Estimates for ideal, clean interfaces

formula & functional & remark & result \\
\hline
Ta(110) on B-ended W2B(001) (CuAl2 structure) & ML-estimated r2SCAN+rVV10 & this method has passed no lab check, and failed one on pairs that react & ideal work of separation (W$_{sep}$) 5.5 J m-2 \\
orthorhombic PdP$_2$O$_6$(010) deposited on tetragonal Ba$_2$ZrO$_4$(001) & ML-estimated r2SCAN+rVV10 & - & separation work 0.7 J m-2 \\
hexagonal AuSn(0001) deposited on titanium disilicide (010) [Fddd] & ML-estimated r2SCAN+rVV10 & - & separation work 2.3 J m-2 \\
rhombohedral lanthanum aluminate (0001) deposited on monoclinic strontium dialuminate (100) & ML-estimated r2SCAN+rVV10 & - & separation work 2.1 J m-2 \\
tetragonal zirconium trialuminide (101) deposited on cubic sodium(110) & ML-estimated r2SCAN+rVV10 & - & separation work 1.2 J m-2 \\
cubic copper(110) deposited on hexagonal hafnium diboride (10$\bar{1}$1) & ML-estimated r2SCAN+rVV10 & - & separation work 3.4 J m-2 \\
cubic copper(I) iodide (110) deposited on orthorhombic iron diselenide (010) & ML-estimated r2SCAN+rVV10 & - & separation work 0.4 J m-2 \\
tetragonal dititanium nitride (110) deposited on tetragonal strontium hydride chloride (001) & ML-estimated r2SCAN+rVV10 & this method failed a lab check: work of separation & separation work 0.7 J m-2 \\
tetragonal dimolybdenum boride (001) deposited on cubic V$_3$Sn(100) & ML-estimated r2SCAN+rVV10 & - & separation work 4.9 J m-2 \\
trigonal platinum ditelluride (0001) deposited on monoclinic molybdenum ditelluride (001) & ML-estimated r2SCAN+rVV10 & - & separation work 0.3 J m-2 \\
cubic zinc selenide (110) deposited on cubic Sc$_4$C$_3$(110) & ML-estimated r2SCAN+rVV10 & - & separation work 1.8 J m-2 \\
cubic LiGa(111) deposited on cubic magnesium oxide (100) & ML-estimated r2SCAN+rVV10 & this method failed a lab check: work of separation & separation work 0.7 J m-2 \\
hexagonal LaZn$_5$(0001) deposited on cubic zinc sulfide (110) & ML-estimated r2SCAN+rVV10 & this method failed a lab check: work of separation & separation work 1.1 J m-2 \\
hexagonal zirconium monotelluride (10$\bar{1}$1) deposited on hexagonal dysprosium(10$\bar{1}$1) & ML-estimated r2SCAN+rVV10 & - & separation work 2.2 J m-2 \\
titanium nitride (001)/tantalum pentoxide (110) & ML-estimated r2SCAN+rVV10 & this method failed a lab check: a work of adhesion's change between two substrates & ideal work of separation (W$_{sep}$) 1.6 J m-2 \\
Pbam Ru5Si3(010) on P4/nmm LaCuOS(001) & ML-estimated r2SCAN+rVV10 & this method failed a lab check: work of separation & separation work 2.7 J m-2 \\
I4/mmm ZrH2(112) on Pnnm Pd2B(101) & ML-estimated r2SCAN+rVV10 & - & separation work 3.1 J m-2 \\
tetragonal scandium vanadate (110) deposited on rhombohedral lithium niobate (11$\bar{2}$0) & ML-estimated r2SCAN+rVV10 & - & separation work 1.3 J m-2 \\
cubic YbIn(111) deposited on cubic TbHg(110) & ML-estimated r2SCAN+rVV10 & - & separation work 1.9 J m-2 \\
hexagonal ruthenium(0001) deposited on rhombohedral bismuth(01$\bar{1}$2) & ML-estimated r2SCAN+rVV10 & - & separation work 2.7 J m-2 \\
I4/mcm Nb5Ge3(110) on Fd-3m MgSc2S4(100) & ML-estimated r2SCAN+rVV10 & this method failed a lab check: work of separation & separation work 2.6 J m-2 \\
hexagonal yttrium diboride (11$\bar{2}$0) deposited on orthorhombic lanthanum rhodate (100) & ML-estimated r2SCAN+rVV10 & this method failed a lab check: work of separation & separation work 4.3 J m-2 \\
Pm-3m FeCo(110) on P63/m Nb3Se4(11-20) & ML-estimated r2SCAN+rVV10 & - & separation work 1.8 J m-2 \\
orthorhombic magnesium germanium nitride (100) deposited on orthorhombic cadmium diphosphide (010) & ML-estimated r2SCAN+rVV10 & - & separation work 0.9 J m-2 \\